# Learned estimates of DFT results for known or invented materials (not first-principles results)

Crystal	Functional	Remark	Valence offset (film less substrate) [eV]
orthorhombic SrBi$_2$Ta$_2$O$_9$(100)/tetragonal Sr$_3$Ti$_2$O$_7$(001)	ML-r2SCAN+rVV10 with HSE06 band edges	-	-0.33
cubic CuBr(110)/hexagonal AlN(10-10)	ML-r2SCAN+rVV10 with HSE06 band edges	-	1.68
R-3m KPrO2(0001) on Imma MgB7(010)	ML-r2SCAN+rVV10 with HSE06 band edges	4f levels left out	-0.29
orthorhombic MgB$_4$(001)/orthorhombic Ca$_2$SnO$_4$(010)	ML-r2SCAN+rVV10 with HSE06 band edges	-	3.82